Surrogate-model predictions

When the first-neighbour pair formed by substitutional Ta on the B site and the Fe-on-B substitution in h-BN in P63/mmc is calculated with ML-HSE06 (remark: shallow levels aren't counted), the ε(0/-1) above the valence band maximum is 3.88 eV.
We ran surrogate HSE06 on C at a site normally held by O immediately neighbouring the O interstitial in rutile GeO2 and found that its binding energy (positive if they attract) (C_O(+6) + O_i(0) → C_O–O_i(+6)) is 2.11 eV.
When the Si_N substitutional defect next to the Re-on-Si substitution in beta-Si3N4 is calculated with surrogate HSE06 (remark: shallow levels aren't counted), the transition level above valence band (+3/+2) is 0.66 eV.
We ran ML-predicted HSE06 on Sn on Zr's site next to interstitial H in monoclinic ZrO2 and found that its binding energy (positive if they attract) (Sn_Zr(0) + H_i(-1) → Sn_Zr–H_i(-1)) is 0.52 eV.
We ran ML-HSE06 on interstitial Li directly beside the Cu interstitial in diamond cubic Si in Fd-3m and found that its Fermi-level-dependent binding energy at mid-gap is -0.23 eV.
When Y substituting for Ga in the first coordination shell of substitutional Mg on the Ga site in β-Ga2O3 is calculated with ML-estimated HSE06, the pair binding energy (Mg_Ga(+1) + Y_Ga(0) → Mg_Ga–Y_Ga(+1)) is 0.24 eV.
When interstitial phosphorus diffusion in GaSb in F-43m (zinc-blende, charge -1) is calculated with ML-r2SCAN, the kinetic barrier to long-range diffusion is 0.82 eV.
We ran estimated HSE06 on the Mg_Al-Mg_Al pair in theta-Al2O3 in C2/m and found that its binding energy of the pair in charge state +1 is 0.46 eV.
When the In_Ge-Mn_i pair in diamond-cubic Ge is calculated with ML-predicted HSE06, the reaction energy gain for In_Ge(-1) + Mn_i(+1) → In_Ge–Mn_i(0) is 0.55 eV.
When Hf in interstitial configuration in the +4 charge state in WS2 in P63/mmc (bulk 2H) is calculated with surrogate r2SCAN, the migration energy is 1.54 eV.
We ran surrogate HSE06 on Sb(i) carrying total charge +3 in LaAlO3 (rhombohedral) and found that its hopping barrier for long-range diffusion is 1.82 eV.
When vanadium diffusing interstitially in InP in F-43m (zinc-blende, 4+ charge state) is calculated with ML-predicted HSE06, the migration barrier is 1.92 eV.
We ran ML-predicted HSE06 on the Na interstitial directly beside a single Cd atom replacing W in bulk 2H-WSe2 and found that its binding energy (positive if they attract) (Cd_W(-1) + Na_i(+1) → Cd_W–Na_i(0)) is 0.56 eV.
We ran ML-HSE06 on Zr substituting for Si in the first coordination shell of C on the O sublattice in hafnon, HfSiO4 (remark: shallow levels aren't counted) and found that its transition level for 0/-1 relative to the VBM is 3.63 eV.
When a Fe_i interstitial beside a Cu_i interstitial in 3C-SiC in F-43m is calculated with ML-predicted HSE06, the neutral-state association energy is 0.94 eV.
When B on Ga's site next to interstitial Cr in wurtzite GaN in P63mc is calculated with estimated HSE06 (remark: shallow levels aren't counted), the charge transition level (+2/+1) below the conduction band minimum is 1.33 eV.
We ran ML-r2SCAN on substitutional Re on the Pt sublattice diffusing with a Pt vacancy in Pt (fcc) and found that its long-range migration barrier is 1.69 eV.
When Al atom at an interstitial site [-1] in bulk 2H-MoS2 is calculated with surrogate r2SCAN, the migration barrier is 1.23 eV.
We ran ML-predicted HSE06 on substitutional B on the Y site and Sc occupying one Y site on neighbouring sites in bixbyite Y2O3 (remark: shallow levels aren't counted) and found that its energy of the -2/-3 transition above the valence band top is 5.57 eV.
When Li substituting for Ce next to Sr substituting for Ce in ceria (CeO2) in Fm-3m is calculated with estimated HSE06 (remark: shallow levels aren't counted), the -2/-3 level below the conduction band minimum is 2.16 eV.
We ran ML-estimated r2SCAN on the +2 state of interstitial Ag in ZrSiO4 (zircon-type) and found that its diffusion barrier is 0.26 eV.
When a complex of Sb at the Cu position and interstitial vanadium in cuprite Cu2O is calculated with ML-predicted HSE06 hybrid DFT (remark: shallow levels aren't counted), the trap level E_t − E_v (+1/0) is 1.59 eV.
When Ba on Ga's site next to Ga on As's site in zinc-blende GaAs is calculated with estimated HSE06 (remark: shallow levels aren't counted), the E_C − ε(+1/0) is 0.97 eV.
When Cd on Hf's site next to Zn on Zr's site in HfZrO4 in Pc (an ordered alloy) is calculated with ML-HSE06, the binding energy (positive if they attract) (Cd_Hf(-2) + Zn_Zr(-1) → Cd_Hf–Zn_Zr(-3)) is 0.11 eV.
We ran ML-predicted r2SCAN on the interstitial Hf atom in charge state +4 in LiTaO3 (rhombohedral) and found that its hopping barrier for long-range diffusion is 3.6 eV.
When the Re_Si-Zn_Si complex in alpha-quartz SiO2 is calculated with ML-HSE06, the fixed-charge binding energy for Re_Si(+1) + Zn_Si(-1) → Re_Si–Zn_Si(0) is 2.79 eV.
We ran surrogate HSE06 on the Sb_Ca–V_Ca complex with charge -1 in CaF2 in Fm-3m (fluorite-type) and found that its migration barrier is 2.09 eV.
When the nearest-neighbour configuration of C at an interstitial site and a single Cu interstitial in monoclinic HfO2 in P21/c is calculated with surrogate HSE06, the charge-conserving binding energy for C_i(-2) + Cu_i(+1) → C_i–Cu_i(-1) is 1.5 eV.
When the Hf interstitial in the +4 charge state in CdTe in F-43m (zinc-blende) is calculated with estimated r2SCAN, the migration enthalpy is 1.54 eV.
We ran ML-predicted r2SCAN on In_Zn with a neighbouring V_Zn with charge -1 in zinc-blende ZnSe and found that its kinetic barrier to long-range diffusion is 1.54 eV.
When B-site Ca with an adjacent B vacancy in charge state +2 in BAs (zinc-blende) is calculated with surrogate r2SCAN, the hopping barrier for long-range diffusion is 3.45 eV.
We ran ML-predicted HSE06 on the C_O-V_O complex in wurtzite BeO (remark: shallow levels aren't counted) and found that its 0/-2 charge-state transition energy above the VBM is 5.69 eV.